Surrogate-model predictions

## IGZO (space group P2/m), Nb$_{\mathrm{Zn}}$-v$_{\mathrm{Zn}}$ complex, ordered alloy phase
estimated HSE06 results
binding energy (positive if they attract) (Nb_Zn(+3) + v_Zn(-1) → Nb_Zn–v_Zn(+2)): 1.92 eV

## ZrO2 (space group P21/c), C migration by the interstitial mechanism, monoclinic, charge 0
ML-r²SCAN results
migration barrier: 1.98 eV

## 4H-silicon carbide, As$_{\mathrm{Si}}$-Sb$_{\mathrm{C}}$ complex
ML-estimated HSE06 results
remark: shallow levels aren't counted
transition level above valence band (+2/0): 2.76 eV

## cubic gallium phosphide, Hf$_{\mathrm{Ga}}$-Na$_{\mathrm{Ga}}$ complex
surrogate HSE06 results
binding energy (positive if they attract) (Hf_Ga(+1) + Na_Ga(-1) → Hf_Ga–Na_Ga(0)): 0.5 eV